Estimates for ideal, clean interfaces

* Imma BaAg2(011) on Fm-3m PbSe(100): ML-predicted r2SCAN+rVV10 (remark: this method failed a lab check: work of separation) work of separation per unit area 0.82 J/m^2
* PtO2(100) with a NbIr(100) overlayer: ML-predicted r2SCAN+rVV10 (remark: this method failed a lab check: work of separation) work of separation per unit area 5.18 J/m^2